Rough figures, taken from calculations and perturbed at random.

Method: approximate HSE06 + spin-orbit coupling; property: conduction band offset of In0.5Al0.5P0.3125Sb0.6875 with respect to In0.5Ga0.5As0.5Sb0.5; structure: the interface of In0.5Ga0.5As0.5Sb0.5 with In0.5Al0.5P0.3125Sb0.6875 grown on GaSb(001); value: about 0.4 eV.
Checked the approximate HSE06 hybrid DFT metastable donor ionization energy (+/0) for a Zn-on-Ga substitution paired with a C-on-N substitution in wurtzite GaN and got about 2.9 eV.
In the case of a Σ5(210) grain boundary in copper with one sulfur atom in interstitial position 1 and another replacing the host atom at the large-volume site, the ΔE_seg per defect from approximate HSE06 (Ansatz, on a learned potential's structure, mesh ang: 32) is about -1.1 eV.
The predicted ΔE_m for migration in the (0 0 1) plane for Ge diffusing interstitially in wurtzite OZn (doubly positive) (remark: In r2SCAN a form with the displaced host atom further from the guest, or the host further rearranged, lies up to 0.3 eV below the lowest compact form), using approximate HSE06 hybrid DFT, is 0.75 eV.
Property: ΔE_m for migration in the (0 0 1) plane; system: Mn migration by the interstitial mechanism in La2O3 (P-3m1, hexagonal, charge +2, unpaired electrons: 5) (remark: The lowest form's or the saddle's largest moves, in the smaller cell and then in HSE06, add up to over 0.8 Å, so HSE06's value is less sure); approximate HSE06 hybrid DFT value: about 0.40 eV.
Turning to substitutional S on the Si site at the GaP/Si(001) interface (at a coverage of 1.69 × 10¹⁴ atoms cm⁻²), the approximate r2SCAN meta-GGA dopant segregation energy (interface minus Si bulk) amounts to -0.17 eV.
For C_Ge in the film at the a-Ti0.50(Si,Ge)0.50/Si0.5Ge0.5 interface (wide sample 6, site 24, coordinated by 7 Ti), the segregation energy with respect to a bulk site at the approximate r2SCAN (Ansatz, on VASP's structure) level of theory is about -0.44 eV.
Approximate HSE06 hybrid DFT predicts the donor ionization energy (+/0) for a Si-on-B substitution paired with a Si-on-B substitution in c-BN to be 1.60 eV.
Using approximate HSE06 hybrid DFT, we find that the complex binding energy ((Al_{Si}–Al_{Si})^{•} formed from Al_{Si}^{×} + Al_{Si}^{•}, isolated defects minus complex) for Al on Si's site next to Al on Si's site in Si2N2O (Cmc21) is about 0.4 eV.
The metastable E(3+/2+) - E_VBM obtained with approximate HSE06 hybrid DFT for a N-on-O substitution in rhombohedral perovskite AlLaO3 is 1.16 eV.
In approximate r2SCAN meta-GGA, the upper bound on the 3D migration barrier associated with Pd diffusing interstitially in wurtzite OZn (singly positive, unpaired electrons: 1) is 0.3 eV.
Based on approximate HSE06 hybrid DFT, the complex binding energy ((Ge_{Al}–S_{N})′′ formed from Ge_{Al}′ + S_{N}^{×} + e⁻, isolated defects minus complex) for a S-on-N substitution paired with a Ge-on-Al substitution in wurtzite AlN is estimated at 1.01 eV.
If approximate r2SCAN meta-GGA is used for vacancy-assisted diffusion of substitutional Re on Co sites in hcp Co, the resulting barrier to long-range migration in three dimensions is 0.9 eV.
With the approximate r2SCAN (VASP, relaxed, force limit: 0.01) functional, the segregation energy with respect to a bulk site for the Ga-for-Si substitution in layer 2 of a-Ti0.50Si0.50/Si interface sample 19 (site 4, NN: 1 Ti + 4 Si) works out to -1.00 eV.
Evaluating the dopant segregation energy (interface minus Ge bulk) for As_Ge or As_Si at the Ge/Si0.25Ge0.75(001) heterointerface (at a coverage of 1.59 × 10¹⁴ atoms cm⁻²) (remark: the alloy is an ordered stand-in) with approximate r2SCAN meta-GGA gives about -0.04 eV.
The predicted conduction band offset of GaAs0.4375P0.5625 with respect to AlAs0.1875P0.8125 for the interface of AlAsP (P fraction 0.8125) with GaAsP (P fraction 0.5625) grown on GaP(001), using approximate HSE06 + spin-orbit coupling, is 0.55 eV.
